Output of a DFT surrogate for known or invented materials:

[ML-r²SCAN+rVV10] monolayer α-In₂Se₃ (tetrahedral In down) in contact with Ag(111): work per unit area to rigidly separate the interface = 0.55 J m-2
[ML-r²SCAN+rVV10] monolayer ZrNCl in contact with Zn(0001): work per unit area to rigidly separate the interface = 0.31 J m-2
[ML-r²SCAN+rVV10] monolayer SnS in contact with ZrSiS: work per unit area to rigidly separate the interface = 0.35 J m-2
[ML-r²SCAN+rVV10] monolayer ZrS₂ in contact with TaS₂: work per unit area to rigidly separate the interface = 0.26 J m-2
[ML-r²SCAN+rVV10] monolayer WSi₂N₄ in contact with Zn(0001): work per unit area to rigidly separate the interface = 0.38 J m-2
[ML-r²SCAN+rVV10] monolayer GaTe on AuAl2(111): work per unit area to rigidly separate the interface = 0.44 J m-2
[ML-r²SCAN+rVV10] monolayer WSi₂N₄ in contact with Pt(111): work per unit area to rigidly separate the interface = 0.56 J m-2
[ML-r²SCAN+rVV10] monolayer HfSe2 on In(001): work per unit area to rigidly separate the interface = 0.43 J m-2